Estimates, from a fitted model

# ML-estimated bulk modulus K [GPa]; ML-estimated volume per atom [Å³]; ML-estimated formation enthalpy [eV/at.]; ML-estimated Debye temperature [kelvin]; ML-estimated room-temperature thermal conductivity [W/(cm K)]
Mo0.98W0.02F6: 10.2 14.5 -2.5 208 0.0164
Re2Si: 294 13.6 -0.25 362 0.164
FeEu2N3: 144 13.7 -1.1 377 0.067
GeW [P-6m2, #187]: 229 15.2 -0.02 422 0.229
NiO12 [I4/mmm, #139]: 13.8 14.0 -0.05 291 0.0283
RuCo4: 198 11.7 0.03 441 0.443
Pr4CdPt0.9Rh0.1: 52 29 -0.55 170 0.0067
Ni20Ca7B14: 161 11.4 -0.40 541 0.371
CdH: 41.9 13.7 0.11 215 0.128
Sr2Al2FeSi3O13H: 112 11.6 -3.0 555 0.0278
Be3Al1.9Cr0.1Si6O18: 172 11.8 -3.2 797 0.089
NaAg3Rb2O6: 35.1 17.7 -0.80 219 0.0229
Pb3Co2Pr4Se2O12: 88 15.8 -2.2 278 0.0130
Ba2Os2C7: 85 16.6 -0.04 285 0.106
Ti2Tb2S7: 88 19.8 -1.9 333 0.0096
Cr3Al2C: 163 11.7 -0.18 456 0.063
GdIr0.06B0.44Pd2.94: 148 16.0 -0.79 251 0.156
Ga3La3K2Sb4O16: 66 15.6 -2.4 319 0.0146
Ir11ScTb: 263 16.0 -0.33 314 0.236
LaO2: 146 15.0 -3.3 412 0.060
K2CeAs2O8: 46.3 16.2 -2.3 323 0.0243
MnGaSb: 47.9 20 -0.21 250 0.098
Sr5P4: 48.0 28 -1.2 276 0.0175
KH8RhN2F6: 25.7 9.6 -1.4 338 0.0135
Sb3SeCl: 31.5 29 -0.30 175 0.0068
Cd4SiN4: 128 13.8 -0.17 342 0.056
NiBrF: 34.1 17.6 -1.4 240 0.0439
Al0.6Ga0.4PO4: 33.6 13.1 -2.8 452 0.0324
Au2AlLu: 124 18.4 -0.78 172 0.236
InNb2N: 179 15.1 -0.71 368 0.179
TeHg3O2: 63 21 -0.40 139 0.0087
IrNiCl6: 21.1 22 -0.72 185 0.0186